Estimates, from a fitted model

ML-estimated band gap energy [eV]:
Ag6PSe5Br: 1.5
Ag3P0.86Sb0.14Se3: 1.9
Pr(ScS2)3: 1.8
Mo0.96As0.04S2: 1.9
Cd3As1.4P0.6: 0.18
SrZnSiS4: 4.1
Ba1.71Sr1.29SiO: 0.71
K0.8Li0.2MgP: 2.0
P2_1/c Mn0.05Cu0.95NiF4: 3.9
F-43m B0.89Ga0.11As: 1.8
ReS0.9Te0.1Se: 1.2
Ba2TmSbO6: 4.3
Ca9Cl2O8F16: 7.1
RbTbSe4: 1.7
Ba3Ta2NbAlO12: 3.9
Nd1.8Ce0.2TeS2: 1.6